Estimates, from a fitted model

For each compound: ML-estimated linear thermal expansion coefficient [×10⁻⁶ K⁻¹]; ML-estimated modulus of elasticity [GPa]; ML-estimated modulus of rigidity [GPa]; ML-estimated bulk modulus B [GPa]; ML-estimated Debye θ [K]
Eu(LaS2)3 (C2, no. 5) 12.5 83 32.5 77 270
In6Si 27.1 20.2 7.3 45.3 120
Cr2Sn2O7 6.3 283 113 222 590
V4CuO6 10.2 177 67 182 530
Lu0.99Sm0.01H2 14.9 143 57 89 370
Si2BSe 7.0 101 41.7 52 400
CHf0.9Zr0.1 7.1 438 190 240 570
Al0.96Y0.04N 4.4 282 113 195 880
S0.85Te0.15O2 23.1 24.4 9.8 16.8 230
CsMnAsO5 14.3 63 25.2 45.4 300
Eu4P2O 15.4 83 34.3 58 250
Mn2Br 25.1 51 19.8 35.1 220
Ir0.35Cr0.65O2 (P42/mnm) 6.3 261 99 255 580
Hf3SiO8 5.6 235 88 238 480
Sr2NdNbO6 8.8 163 63 131 420
Dy2Zr2O7 (Fm-3m) 8.5 232 93 168 520
Sr3O4 13.9 111 43.1 89 380
BiN5O14 24.3 29.7 11.7 20.3 240
HfO8S2 (P213) 4.5 110 42.5 86 430
CaCu3Ti3.89Fe0.11O12 9.5 265 108 215 630
Ti0.05Nb2.95Ge 7.5 205 75 171 310
Nb1.92Co1.08 8.9 203 70 207 360
HfMnO4 (Pbcn, no. 60) 5.6 257 103 196 500
SnMgWO5 9.0 96 38.0 68 330
AgBi5S8 (Fd-3m, no. 227) 14.0 46.6 18.2 54 180
Al1.977Fe0.028Ge0.6965Si0.2985O5 (Pnma, no. 62) 4.7 234 90 174 750
CHfSnTi 8.6 215 87 160 390
thulium niobate (Fm-3m, no. 225) 8.4 176 68 175 420
Tb2Fe12As7 14.6 147 55 125 330
Co0.89Ni0.11O 12.1 176 67 176 510
V0.96Ga3.04 13.3 189 79 108 430
FeVPdCr (Fm-3m, no. 225) 12.6 192 70 175 360